Surrogate-model predictions

formula	space group	system	functional	migration barrier [eV]
monoclinic ZrO2	P21/c, monoclinic	Mo_i migration, 3+ charge state	ML-r²SCAN	2.48
wurtzite GaN	P63mc, hexagonal	Cd_i migration, 2+ charge state	surrogate HSE06	1.09
diamond-cubic C	Fd-3m, cubic	Cd_i migration, 2+ charge state	ML-r²SCAN	2.86
HfSiO4	I41/amd	W migration by the interstitial mechanism, zircon-type, charge +3	surrogate r²SCAN	1.02
SiC	F-43m	As migration by the vacancy mechanism, 3C, on Si's site, paired with a vacancy of Si, charge +3	estimated r²SCAN	6.54
orthorhombic Si2N2O	Cmc21, orthorhombic	Pt_i migration, 1+ charge state	surrogate HSE06	0.78
BAs	F-43m	Zr migration by the interstitial mechanism, zinc-blende, charge 0	ML-predicted r²SCAN	2.7
rutile TiO2	P42/mnm, tetragonal	phosphorus–vacancy pair moving on the oxygen sublattice, 1+ charge state	surrogate r²SCAN	1.69